| formula | space group | system | functional | remark | result |
|---|---|---|---|---|---|
| BeMg₆Cl₁₀ | P1̄, no. 2 | - | ML-r2SCAN+rVV10 and HSE06 | - | static ε_r 6.46 |
| RhLiKF₅ | C2/c, no. 15 | - | ML-DFT (r2SCAN) | - | hole effective mass 7.0 m₀ |
| ZnNa₄P₂ | R3̄m, no. 166 | - | ML-r2SCAN+rVV10 | - | bulk modulus K 28.3 GPa |
| MoSc₂N₄ | R3m, no. 160 | - | ML-DFT (r2SCAN) | - | predicted band gap 0.66 eV |
| Hg₀.₃₁₂₅Cd₀.₆₈₇₅Te/Hg₀.₃₇₅Cd₀.₆₂₅S₀.₂₅Te₀.₇₅ heterojunction on CdTe(001) | - | - | ML-HSE06 + spin-orbit coupling | this method failed a lab check | conduction band offset E_c(Hg₀.₃₇₅Cd₀.₆₂₅S₀.₂₅Te₀.₇₅) − E_c(Hg₀.₃₁₂₅Cd₀.₆₈₇₅Te) -0.25 eV |
| Au₂ZnPtCa | I4̄m2, no. 119 | - | ML-DFT (r2SCAN) | - | plasma energy 4.97 eV |
| Zn₃PtTi₄ | Pmma, no. 51 | (211) slab | ML-DFT (r2SCAN) | - | surface energy γ 1.85 J m⁻² |
| CaMg2N2 | P-3m1 | C on N's site | ML-r2SCAN with HSE06 band edges | further charges may be stable | ε(0/-) − E_v 1.41 eV |
| GaSi₇SbC₃O₁₂ | P1̄, no. 2 | - | ML-r2SCANh | - | formation energy from the elements -2.24 eV atom⁻¹ |
| β-Al0.25In0.25Ga1.5O3/β-In0.5Ga1.5O3 on β-Ga2O3(010) | - | - | an ML model of a dielectric-dependent hybrid + spin-orbit coupling | this method failed a lab check | valence band offset E_v(β-Al₀.₂₅In₀.₂₅Ga₁.₅O₃) − E_v(β-In₀.₅Ga₁.₅O₃) -0.03 eV |
| Au₇₂SbSi₂₃ | P1, no. 1 | - | ML-DFT (r2SCAN) | - | formation energy from the elements -0.01 eV atom⁻¹ |
| AuSrBaSi₃ | Fmmm, no. 69 | point defect V_{Au}×, at the Au-rich extreme | ML-DFT (r2SCAN) | - | formation energy E_f 2.12 eV |
| Lu₃Al/a-ZrO₂ | - | - | ML-DFT (r2SCAN) | a learned potential made the glass | ideal work of separation with unrelaxed surfaces 4.62 J m⁻² |
| amorphous La85Al8Li7 oxide | - | - | ML-DFT (r2SCAN) | a learned potential made the glass | static relative permittivity ε_r 25.1 |
| Gd3ScO6 | Cmc21 | interstitial Sc | ML-hybrid DFT (HSE06) | further charges may be stable | ε(+/0) − E_v 4.73 eV |
| CrInZnS₄ | Imma, no. 74 | - | ML-r2SCAN and PBEsol+U | - | high-frequency dielectric constant 8.4 |
| WO₃ | P2₁/c, no. 14 | (010) slab | ML-r2SCAN+U | - | surface energy γ 0.68 J m⁻² |
| largely disordered RuTl/a-ZrO₂, with 2 interfacial O atoms per nm² | - | - | ML-DFT (r2SCAN) | a learned potential made the glass; this method failed a lab check | Φ_m,eff 4.53 eV |
| WMgSeO₆ | P312, no. 149 | - | ML-hybrid DFT (HSE06) | - | predicted band gap 3.33 eV |
| AgNb0.75Sb0.25O3/CaHfO3 on BaTiO3(001) | - | - | an ML model of a dielectric-dependent hybrid + spin-orbit coupling | this method failed a lab check | valence band offset E_v(AgNb₀.₇₅Sb₀.₂₅O₃) − E_v(CaHfO₃) 0.94 eV |
| Ir3Al on amorphous HfSiO4 | - | - | ML-DFT (r2SCAN) | a learned potential made the glass | ideal work of separation with unrelaxed surfaces 1.42 J m⁻² |
| In0.625Ga0.375As/In0.5Al0.375Ga0.125As on InP(110) | - | - | ML-HSE06 + spin-orbit coupling | this method failed a lab check | conduction band offset E_c(In₀.₅Al₀.₃₇₅Ga₀.₁₂₅As) − E_c(In₀.₆₂₅Ga₀.₃₇₅As) 0.40 eV |
| InGaAs₂(001) contacted by Ta₃B₄ | - | - | ML-DFT (r2SCAN) | - | interfacial energy 1.67 J m⁻² |
| Fe₃Mn₂F₁₅ | C2/c, no. 15 | - | ML-DFT (r2SCAN) | - | m_e* 5.4 m₀ |